Surrogate-model predictions

Calculations on the Re-Ca pair (Re_{Ga}–Ca_{Ga}) in hexagonal GaN with estimated DFT-HSE06 yield a binding energy (Ca_{Ga}[−] + Re_{Ga}[2+] → (Ca_{Ga}-Re_{Ga})[+], positive means attraction) of 1.17 eV.
With surrogate DFT-HSE06, we obtain for Li on Hf's site next to Y on Hf's site in monoclinic HfO2 (space group P21/c) a binding energy (Fermi energy at mid-gap, positive means attraction) of -0.45 eV.